A fitted model's guesses (not first-principles results).

| formula | space group | system | method | remark | result |
|---|---|---|---|---|---|
| Ibam SiSe2(110)/P-3m1 SrMg2Sb2(0001) stack | - | - | ML-r2SCAN+rVV10 with HSE06 band edges | - | band offset VBM(SiSe2) − VBM(SrMg2Sb2) -2.48 eV |
| orthorhombic cadmium antimonide CdSb2 | No. 33 | at 300 K | ML-r2SCAN | - | κL (isotopically pure) 3.16 W/(m K) |
| melt-quenched amorphous tantalum-germanium-tellurium (19 at.% Ta, 44 at.% Ge and 37 at.% Te) | - | - | ML-r2SCAN+rVV10 | a learned potential made the glass | Young's modulus 44.3 GPa |
| RuHf/a-ZrO2 interface | - | - | ML-r2SCAN | a learned potential made the glass | ideal work of separation with unrelaxed surfaces 3.73 J/m2 |
| Hf2RhBe | I4mm | - | ML-r2SCAN | - | predicted energy gap 0.00 eV |
| interface between W(110) and sinoite-structured Si2N2O(110) | - | - | ML-r2SCAN+rVV10 with HSE06 band edges | - | Schottky barrier to the conduction band 3.85 eV |
| Ba0.5Pb0.5HfO3/Y0.5Bi0.5GaO3 heterojunction (substrate: AgNbO3(001)) | - | - | an ML model of a dielectric-dependent hybrid + SOC | this method failed a lab check | band offset VBM(Ba0.5Pb0.5HfO3) − VBM(Y0.5Bi0.5GaO3) -0.32 eV |
| tetragonal magnesium cadmium selenide Mg3CdSe4 | No. 121 | aluminum substituting for magnesium | an ML model of the study of a defect (r2SCAN+rVV10, against HSE06's band edges, with one trapped carrier's self-interaction removed) | further charges may be stable | E_form (mid-gap Fermi level, growth conditions favoring the defect) -0.44 eV |
| melt-quenched amorphous B-Si-Al-K-O (cation ratio B:Si:Al:K = 52:32:12:4) | - | - | ML-r2SCAN+rVV10 | a learned potential made the glass | Young's modulus 39.2 GPa |
| Mo(110) on BaO(001) (rock salt structure) | - | - | ML-r2SCAN+rVV10 with HSE06 band edges | - | Schottky barrier to the conduction band 0.49 eV |
| triclinic NdMoO4Cl | No. 2 | (001)-oriented surface | ML-r2SCAN | 4f levels left out | E_vac − E_VBM 8.48 eV |
| rhombohedral barium iron rhodium oxide Ba3FeRhO6 | No. 167 | - | ML-r2SCAN+U | - | electron band mass 17.8 m0 |
| orthorhombic magnesium nickel antimonide Mg4NiSb | No. 71 | (011)-oriented surface | an ML model of the study of adsorption in HSE06 (starting from r2SCAN's structures) | - | HSE06 adsorption energy of OH -1.69 eV |
| monoclinic yttrium oxyorthogermanate (Y2GeO5) | No. 15 | neutral germanium vacancy, Ge-rich | ML-r2SCAN | - | formation energy 9.61 eV |
| Bi(0001) contact to 1L PtS2 | - | - | ML-r2SCAN+rVV10 with HSE06 band edges | this method failed a lab check | Schottky barrier to the conduction band 0.48 eV |
| interface between Pb(111) and scheelite-structured CaWO4(112) | - | - | ML-r2SCAN+rVV10 with HSE06 band edges | - | Schottky barrier to the conduction band 1.12 eV |